compound, functional, valence offset (film less substrate) [eV]
Fm-3m Li2O(111) on I4mm Pb2ZrTiO6(110) [perovskite (100)], ML-r2SCAN+rVV10 with HSE06 band edges, -0.62
CdP₂ (100)/SrZn₂As₂ (101̄1) heterostructure, ML-r2SCAN+rVV10 with HSE06 band edges, -0.78